A fitted model's guesses

When an InxAl1−xP (x = 0.625)/Si0.59375Ge0.3125Sn0.09375 heterostructure, coherently strained to (001)-oriented Si is calculated with ML-HSE06 with spin–orbit coupling (remark: this method failed a lab check), the hole barrier from the first layer into the second is -0.76 eV. When the MoO2(100) (tugarinovite type)–Pd(001) interface is calculated with ML-r2SCAN+rVV10 (remark: this method failed a lab check), the work of separation is 1.80 J/m².